Q: What does ML-DFT (r2SCAN) give for amorphous Mo55W31Zr14 (remark: a learned potential made the glass)?
A: The E_form is 0.32 eV per atom.

Q: What does ML-r2SCAN+rVV10 give for non-crystalline B28.6Ti9.5O61.9 (remark: a learned potential made the glass)?
A: The E_form is -2.71 eV per atom.